Learned estimates of DFT results (not calculations):

With ML-HSE06 + SOC, we obtain for In0.5Al0.5As/In0.3125Al0.6875As0.375Sb0.625 on GaP0.0625Sb0.9375(001) (remark: this method failed a lab check) a conduction band offset Ec(In0.3125Al0.6875As0.375Sb0.625) − Ec(In0.5Al0.5As) of 0.60 eV.
Calculations on CdS/In0.25Al0.75As0.75P0.25 on GaAs(001) with ML-HSE06 + SOC (remark: this method failed a lab check) yield a conduction band offset Ec(In0.25Al0.75As0.75P0.25) − Ec(CdS) of 0.90 eV.
Calculations on the In0.625Al0.1875Ga0.1875As/Cd0.8125Hg0.1875Se interface, strained to GaSb (001) with ML-HSE06 + SOC (remark: this method failed a lab check) yield a conduction band offset Ec(Hg0.1875Cd0.8125Se) − Ec(In0.625Al0.1875Ga0.1875As) of -0.16 eV.
Calculations on AlSb/Hg0.6875Cd0.3125S0.6875Te0.3125 on InAs(001) with ML-HSE06 + SOC (remark: this method failed a lab check) yield a conduction band offset Ec(Hg0.6875Cd0.3125S0.6875Te0.3125) − Ec(AlSb) of -1.52 eV.
With ML-HSE06 + SOC, we obtain for the In0.25Ga0.75As0.3125Sb0.6875/Al0.6875Ga0.3125As0.375Sb0.625 interface, strained to InAs (001) (remark: this method failed a lab check) a conduction band offset Ec(Al0.6875Ga0.3125As0.375Sb0.625) − Ec(In0.25Ga0.75As0.3125Sb0.6875) of 0.66 eV.
With ML-HSE06 + SOC, we obtain for the GaAs/In0.375Al0.625As0.75Sb0.25 interface, strained to GaAs (001) (remark: this method failed a lab check) a conduction band offset Ec(In0.375Al0.625As0.75Sb0.25) − Ec(GaAs) of 0.15 eV.
Calculations on the Ga0.375Al0.625As/In0.125Ga0.875P0.75Sb0.25 interface, strained to GaAs (001) with ML-HSE06 + SOC (remark: this method failed a lab check) yield a conduction band offset Ec(In0.125Ga0.875P0.75Sb0.25) − Ec(Al0.625Ga0.375As) of 0.03 eV.
With ML-HSE06 + SOC, we obtain for GaAs0.8125Sb0.1875/In0.3125Al0.5625Ga0.125P on GaAs(001) (remark: this method failed a lab check) a conduction band offset Ec(In0.3125Al0.5625Ga0.125P) − Ec(GaAs0.8125Sb0.1875) of 0.03 eV.